Fm-3m RbBr(100) on P42/mnm GeO2(100) / ML-r²SCAN+rVV10 / interfacial dipole energy -1.08 eV
tetragonal FePd(101)/orthorhombic LaYO3(110) stack / ML-r²SCAN+rVV10 / interfacial dipole energy 2.84 eV